Rough figures, taken from calculations and perturbed at random.

The approximate HSE06 data give the binding energy (positive if they attract) (Fermi level at the host's own trapped hole's level) for an In(Hf)-Cu(i) pair in monoclinic HfO2 (P2_1/c) (remark: the host may rearrange around In_Hf(+1)) as about 0.24 eV.
The approximate HSE06 value of the binding energy (positive if they attract) (Fermi level at the conduction band's bottom) for a Be(B)-Si(B) pair in h-BN (P6_3/mmc) (remark: Be_B–Si_B(-2) may not be converged) is about 0.1 eV.
For the binding energy (positive if they attract) (Fermi level at mid-gap) of a V(Al)-V(N) pair in w-AlN (remark: v_Al can rearrange into a lower defect), approximate HSE06 yields about 3.1 eV.
[approximate HSE06] The binding energy (positive if they attract) (Sn_C(0) + H_i(0) → Sn_C–H_i(0)) for a Sn(C)-H(i) pair in C (Fd-3m) is about 0.19 eV.
